# Neural-network predictions for materials that may not exist (not simulated directly)

Calculations on TlCu2TaTe4 (space group C2/c) with ML-r²SCAN shifted to the HSE06 gap yield a photon energy at which the direct absorption coefficient reaches 10 μm⁻¹ of 2.10 eV. Calculations on monoclinic C8H13Br2N3O3S (space group P2_1) with ML-r²SCAN+rVV10 shifted to the HSE06 gap yield a photon energy at which the direct absorption coefficient reaches 10 μm⁻¹ of 4.18 eV.